Rough figures, taken from calculations and perturbed at random

At the approximate HSE06 level, Al on Ge's site next to N on O's site in rutile GeO2 (P42/mnm) shows an E$_{bind}$ (positive if bound) for (Al$_\text{Ge}$–N$_\text{O}$)$^{-}$ formed from Al$_\text{Ge}^{-}$ + N$_\text{O}^{0}$ of -0.34 eV.
According to approximate HSE06, the Hf$_\text{Si}$–V$_\text{O}$ center in low quartz (SiO$_2$) has an E$_{bind}$ (positive if bound) for neutral defects of 0.1 eV.
According to approximate HSE06, the Be$_\text{Al}$–C$_\text{N}$ center in wurtzite AlN (#186) (remark: Be_Al–C_N(+4) may not be converged; C_N(+4) may not be converged) has an E$_{bind}$ (positive if bound) for (Be$_\text{Al}$–C$_\text{N}$)$^{4+}$ formed from Be$_\text{Al}^{0}$ + C$_\text{N}^{4+}$ of 3.5 eV.
According to approximate HSE06, the Zn$_\text{Si}$–Cr$_\text{i}$ center in c-Si has a trap level E$_t$ − E$_v$ (0/+) of 0.73 eV.
At the approximate HSE06 level, the Zr$_\text{In}$–Zr$_\text{In}$ center in bixbyite In$_2$O$_3$ shows an E$_{bind}$ (positive if bound) for Fermi level at the host's own trapped hole's level of -0.68 eV.
At the approximate r2SCAN level, diffusion of Ga-site Si via Ga vacancies in GaN (#186) (wurtzite, 2- charge state) shows an E$_m$ in the (0 0 1) plane of 3.47 eV.
According to approximate HSE06, the O$_\text{N}$–V$_\text{B}$ center in h-BN (#194) (remark: v_B(-3) may not be converged; v_B can rearrange into a lower defect) has an E$_{bind}$ (positive if bound) for (O$_\text{N}$–V$_\text{B}$)$^{2-}$ formed from O$_\text{N}^{+}$ + V$_\text{B}^{3-}$ of 6.38 eV.
At the approximate HSE06 level, the B$_\text{Si}$–Ga$_\text{Si}$ center in 4H-SiC shows a trap level E$_t$ − E$_v$ (2-/-) of 1.35 eV.
According to approximate HSE06, the V$_\text{Zr}$–H$_\text{i}$ center in ZrSiO$_4$ (#141) (remark: the host may rearrange around v_Zr–H_i(0); the host may rearrange around v_Zr(0)) has an E$_{bind}$ (positive if bound) for neutral defects of 7.03 eV.
According to approximate HSE06, the La$_\text{Al}$–Cu$_\text{i}$ center in α-Al$_2$O$_3$ has an E$_{bind}$ (positive if bound) for (La$_\text{Al}$–Cu$_\text{i}$)$^{+}$ formed from La$_\text{Al}^{0}$ + Cu$_\text{i}^{+}$ of 0.04 eV.
According to approximate HSE06, Mg on Al's site next to Si on Al's site in rhombohedral LaAlO3 (R-3c) has a trap level E$_t$ − E$_v$ (0/+) of 0.01 eV.
At the approximate HSE06 level, the Ca$_\text{Hf}$–S$_\text{O}$ center in monoclinic HfO$_2$ (remark: Ca_Hf–S_O(+4) may not be converged) shows a trap level E$_t$ − E$_v$ (2+/4+) of 1.56 eV.
At the approximate HSE06 level, a vacancy of Si next to interstitial H in HfSiO4 (I41/amd) (remark: the host may rearrange around v_Si–H_i(+1); v_Si(0) can rearrange into a lower defect; v_Si can rearrange into a lower defect) shows an E$_{bind}$ (positive if bound) for (V$_\text{Si}$–H$_\text{i}$)$^{+}$ formed from V$_\text{Si}^{0}$ + H$_\text{i}^{+}$ of 2.15 eV.
At the approximate HSE06 level, the Li$_\text{Be}$–V$_\text{O}$ center in wurtzite BeO shows a trap depth E$_c$ − E$_t$ (-/0) of 5.25 eV.
According to approximate HSE06, the Si$_\text{Ga}$–Zn$_\text{Ga}$ center in beta-Ga$_2$O$_3$ (#12) has an E$_{bind}$ (positive if bound) for Fermi energy at mid-gap of 0.62 eV.
According to approximate HSE06, the N$_\text{O}$–V$_\text{In}$ center in InGaZnO$_4$ (#10) (compositionally ordered alloy) (remark: N_O–v_In(+4) may not be converged; N_O(+5) may not be converged; the host may rearrange around v_In(0)) has an E$_{bind}$ (positive if bound) for Fermi energy at the valence band edge of 5.59 eV.
At the approximate r2SCAN level, Ru migration by the vacancy mechanism in Ni (Fm-3m) (fcc, on Ni's site, paired with a vacancy of Ni) shows a migration barrier for 3D percolation of 1.07 eV.
According to approximate HSE06, the N$_\text{As}$–H$_\text{i}$ center in zinc-blende GaAs (remark: the host may rearrange around N_As–H_i(-1)) has an E$_{bind}$ (positive if bound) for (N$_\text{As}$–H$_\text{i}$)$^{-}$ formed from N$_\text{As}^{0}$ + H$_\text{i}^{-}$ of 1.15 eV.
At the approximate HSE06 level, the V$_\text{O}$–H$_\text{i}$ center in ordered Hf$_{0.5}$Zr$_{0.5}$O$_2$ (#7) (compositionally ordered alloy) shows an E$_{bind}$ (positive if bound) for (V$_\text{O}$–H$_\text{i}$)$^{3+}$ formed from V$_\text{O}^{2+}$ + H$_\text{i}^{+}$ of -0.11 eV.
At the approximate HSE06 level, the Ga$_\text{Zn}$–S$_\text{O}$ center in wurtzite ZnO (#186) shows an E$_{bind}$ (positive if bound) for (Ga$_\text{Zn}$–S$_\text{O}$)$^{+}$ formed from Ga$_\text{Zn}^{+}$ + S$_\text{O}^{0}$ of 0.41 eV.
According to approximate r2SCAN, N hopping between interstitial positions in GaSb (#216) (zinc-blende, neutral charge state, unpaired electrons: 1) (remark: The search reached its limit of time before it had tried every likely hop, so a lower path is likelier than usual; The final single points moved r2SCAN's barrier by +0.23 eV, so it depends on the k-points, or on which electronic state a run finds) has a migration barrier for 3D percolation of 0.44 eV.
According to approximate HSE06, Y on La's site next to Y on La's site in hexagonal La2O3 (P-3m1) has a trap depth E$_c$ − E$_t$ (-/0) of 0 eV.
At the approximate HSE06 level, the N$_\text{O}$–V$_\text{O}$ center in bixbyite Y$_2$O$_3$ (remark: N_O–v_O(+5) may not be converged) shows a trap level E$_t$ − E$_v$ (4+/5+) of 0.64 eV.
According to approximate HSE06, the Si$_\text{Al}$–Te$_\text{As}$ center in zinc-blende AlAs (#216) has a trap level E$_t$ − E$_v$ (0/2+) of 1.21 eV.
At the approximate HSE06 level, the V$_\text{Mg}$–V$_\text{Mg}$ center in periclase (MgO) shows a trap level E$_t$ − E$_v$ (3-/2-) of 1.73 eV.
According to approximate HSE06, the Cl$_\text{S}$–V$_\text{S}$ center in zinc-blende ZnS has an E$_{bind}$ (positive if bound) for (Cl$_\text{S}$–V$_\text{S}$)$^{3+}$ formed from Cl$_\text{S}^{+}$ + V$_\text{S}^{2+}$ of -1.19 eV.
At the approximate HSE06 level, the Al$_\text{Zr}$–C$_\text{O}$ center in monoclinic ZrO$_2$ (#14) shows an E$_{bind}$ (positive if bound) for Fermi energy at mid-gap of 3.03 eV.
At the approximate HSE06 level, Ti hopping between interstitial positions in WS$_2$ (#194) (bulk 2H, 1+ charge state, unpaired electrons: 3) shows an E$_m$ in the (0 0 1) plane of 0.86 eV.
According to approximate HSE06, O hopping between interstitial positions in ZnTe (#216) (zinc-blende, neutral charge state) has a migration barrier for 3D percolation of 1.32 eV.
According to approximate HSE06, Zn on In's site next to a vacancy of In in zinc-blende InP (F-43m) (remark: Zn_In–v_In(0) can rearrange into a lower defect; the host may rearrange around Zn_In–v_In(0); Zn_In–v_In can rearrange into a lower defect; v_In(0) can rearrange into a lower defect; the host may rearrange around v_In(0); v_In can rearrange into a lower defect) has an E$_{bind}$ (positive if bound) for (Zn$_\text{In}$–V$_\text{In}$)$^{0}$ formed from Zn$_\text{In}^{-}$ + V$_\text{In}^{0}$ + h⁺ of 2.24 eV.
According to approximate r2SCAN, B hopping between interstitial positions in Ta (#229) (bcc) has a migration barrier for 3D percolation of 1.19 eV.
At the approximate HSE06 level, Li hopping between interstitial positions in ZnSe (#216) (zinc-blende, 1+ charge state) shows a migration barrier for 3D percolation of 0.1 eV.